Surrogate-model predictions

ML-estimated r2SCAN+rVV10 gives the Pm3̄m Ti₃InN(100)/Fm3̄m PbSe(100) interface (remark: this method failed a lab check: work of separation) an ideal work of separation of 1.74 J/m^2.
ML-estimated r2SCAN+rVV10 gives I41md NbAs(101) on R-3m Ba3Nb2O8(0001) (remark: this method failed a lab check: work of separation) an ideal work of separation of 0.35 J/m^2.
ML-estimated r2SCAN+rVV10 gives the F4̄3m ZnS(110)/I4₁/amd TiO₂(112) interface an ideal work of separation of 0.69 J/m^2.
ML-estimated r2SCAN+rVV10 predicts that P63mc GaN(10-10) on Fm-3m PbSe(100) has an ideal work of separation of 0.88 J/m^2.
ML-estimated r2SCAN+rVV10 gives the Fm3̄m HoTe(100)/F4̄3m ZnS(110) interface (remark: this method failed a lab check: work of separation) an ideal work of separation of 0.63 J/m^2.
ML-estimated r2SCAN+rVV10 gives the Pnnm FeSe₂(001)/Immm Li₂PdO₂(001) interface an ideal work of separation of 0.47 J/m^2.
ML-estimated r2SCAN+rVV10 predicts that the P4̄m2 AlInP₂(001) [zincblende (100)]/P4̄m2 AlGaAs₂(001) [zincblende (100)] interface has an ideal work of separation of 1.34 J/m^2.
ML-estimated r2SCAN+rVV10 predicts that the P4/mmm TaRu(101)/Fd3̄m Si(110) interface (remark: this method failed a lab check: work of separation) has an ideal work of separation of 4.01 J/m^2.
ML-estimated r2SCAN+rVV10 predicts that the P4/mmm FePd(101)/P3̄m1 BaMg₂P₂(101̄1) interface (remark: this method failed a lab check: work of separation) has an ideal work of separation of 1.32 J/m^2.
ML-estimated r2SCAN+rVV10 gives Ca(001) on a Ti-ended TiB₂(0001) (aluminium diboride type) substrate (remark: this method has passed no lab check, and failed one on pairs that react) an ideal work of separation of 2.05 J/m^2.
ML-estimated r2SCAN+rVV10 gives P63/mmc Zr(0001) on Fm-3m VH2(110) an ideal work of separation of 3.36 J/m^2.
ML-estimated r2SCAN+rVV10 predicts that the P4/mmm MnPt(110)/I4̄2d ZnGeP₂(110) interface (remark: this method failed a lab check: work of separation) has an ideal work of separation of 2.14 J/m^2.